{"formula": "TaNi2 on Si(001)", "xc": "ML-r²SCAN with HSE06 band edges", "remark": "this method failed a lab check", "Schottky barrier to the valence band [eV]": 0.57}
{"formula": "Fe/diamond(111)", "xc": "ML-r²SCAN with HSE06 band edges", "remark": "this method failed a lab check", "Schottky barrier to the valence band [eV]": 1.11}